Surrogate-model predictions

4H-SiC [P63mc], Ge_C-Si_C pair
functional: ML-estimated HSE06
fixed-charge binding energy (q = 0): -0.14 eV

α-Al2O3 [R-3c], complex of zirconium in place of one aluminum atom and interstitial nickel
functional: ML-predicted HSE06
energy lowering upon pairing, Zr_Al(0) + Ni_i(0) → Zr_Al–Ni_i(0): 0.89 eV

monoclinic ZrO2, P on the Zr sublattice directly beside the Zn_Zr substitutional defect
functional: surrogate HSE06
binding energy (positive if they attract) (P_Zr(-1) + Zn_Zr(-2) → P_Zr–Zn_Zr(-3)): 0.21 eV

monoclinic HfO2, complex of Se occupying one O site and the O interstitial at nearest-neighbour separation
functional: ML-HSE06
binding energy (positive if they attract) (between neutral defects): 1.67 eV

wurtzite ZnO, Co_i defect next to F on the O sublattice
functional: ML-HSE06
binding energy associated with F_O(+1) + Co_i(+2) → F_O–Co_i(+3): -1.09 eV

bixbyite In2O3 [Ia-3], complex of Ga in place of one O atom and substitutional N on the O sublattice
functional: surrogate HSE06
binding energy of the +4 complex: 2.27 eV

bixbyite Sc2O3, C_Sc-Mg_Sc complex
functional: estimated HSE06
binding energy for all-neutral constituents: 4.59 eV

zinc-blende InP, Li on In's site next to Y on In's site
functional: estimated HSE06
binding energy for all-neutral constituents: 0.19 eV

hafnon, HfSiO4, Mg on Hf's site next to interstitial Ni
functional: ML-predicted HSE06
stabilization energy of the pair in Mg_Hf(-2) + Ni_i(0) → Mg_Hf–Ni_i(-2): 0.53 eV

wurtzite GaN [P63mc], titanium replacing a gallium atom beside a phosphorus atom occupying a nitrogen site
functional: surrogate HSE06
binding energy evaluated at mid-gap: 0.08 eV

zinc-blende ZnSe, substitutional nitrogen on the selenium sublattice next to niobium in place of one zinc atom
functional: ML-estimated HSE06
binding energy for E_F pinned at the valence band's top: 0.82 eV

rock-salt MgO, Ca in place of one Mg atom beside an Al_Mg substitution
functional: ML-estimated HSE06
binding energy of the +1 complex: 0 eV

zinc-blende SiGe [F-43m], platinum at a silicon site beside an aluminum atom occupying a germanium site, an ordered alloy
functional: surrogate HSE06
binding energy with pair and constituents neutral: 0.86 eV

wurtzite AlN, single Nb atom replacing Al in the first coordination shell of Mg substituting for Al
functional: ML-estimated HSE06
binding energy (positive if they attract) (Fermi level at the valence band's top): 0.45 eV

rutile SnO2, C occupying one Sn site and Mg occupying one Sn site side by side
functional: surrogate HSE06
binding energy in the neutral charge state: 1.45 eV

silicon, substitutional Sb on the Si sublattice next to a Cr interstitial
functional: estimated HSE06
energy lowering upon pairing, Sb_Si(+1) + Cr_i(+1) → Sb_Si–Cr_i(+2): -0.36 eV

wurtzite BeO [P63mc], Ga in place of one O atom next to a N_O substitution
functional: surrogate HSE06
binding energy of the complex formed via Ga_O(+2) + N_O(0) → Ga_O–N_O(+2): 3.12 eV

α-SnO, Cl_O substitutional defect immediately neighbouring N occupying one O site
functional: surrogate HSE06
defect-pair binding energy for Cl_O(+1) + N_O(-1) → Cl_O–N_O(0): 0.35 eV

ceria (CeO2), single Be interstitial and the Fe_Ce substitutional defect on neighbouring sites
functional: ML-predicted HSE06
fixed-charge binding energy (q = +1): 1.16 eV

rhombohedral LaAlO3, complex of calcium replacing a lanthanum atom and interstitial nitrogen
functional: ML-estimated HSE06
pair binding energy (Ca_La(-1) + N_i(0) → Ca_La–N_i(-1)): 0.25 eV

h-BN [P63/mmc], As_N-C_i pair
functional: ML-estimated HSE06
pair binding energy (As_N(0) + C_i(0) → As_N–C_i(0)): 1.63 eV

antiferrodistortive SrTiO3, nearest-neighbor pair of Mn substituting for Ti and Ba on the Ti site
functional: estimated HSE06
binding energy of the neutral pair: 0.31 eV

zinc-blende ZnS, B_Zn-In_Zn complex
functional: surrogate HSE06
binding energy evaluated at the valence band's top: -0.23 eV

β-Ga2O3, W_Ga-Cr_i pair
functional: ML-HSE06
stabilization energy of the pair in W_Ga(+2) + Cr_i(+2) → W_Ga–Cr_i(+4): -1.29 eV

cubic Y2O3 [Ia-3], interstitial N immediately neighbouring a single Zn atom replacing Y
functional: ML-estimated HSE06
binding energy of the -3 complex: 0 eV

cubic GaP, La on Ga's site next to S on P's site
functional: estimated HSE06
binding energy with the Fermi level at the valence band's top: 0.24 eV

bulk 2H-MoS2, Al_Mo-Sr_Mo pair
functional: ML-HSE06
fixed-charge binding energy for Al_Mo(-2) + Sr_Mo(-1) → Al_Mo–Sr_Mo(-3): 0.55 eV

HfZrO4 [Pc], P_Hf-Ta_Hf complex, an ordered alloy
functional: estimated HSE06
binding energy with pair and constituents neutral: 1.02 eV

zinc-blende GaAs, N on As's site next to P on As's site
functional: ML-HSE06
pair binding energy for a Fermi level at mid-gap: -0.02 eV

2H-WSe2 [P63/mmc], Sc at a site normally held by W immediately neighbouring Si substituting for Se
functional: ML-predicted HSE06
energy lowering upon pairing, Sc_W(-1) + Si_Se(-1) → Sc_W–Si_Se(-2): 0 eV

diamond, interstitial F atom in the first coordination shell of As on the C sublattice
functional: estimated HSE06
charge-neutral pair binding energy: 5.98 eV

rutile GeO2 [P42/mnm], nearest-neighbor pair of strontium at a germanium site and nitrogen replacing an oxygen atom
functional: surrogate HSE06
binding energy (positive if they attract) (Fermi level at the conduction band's bottom): -1.4 eV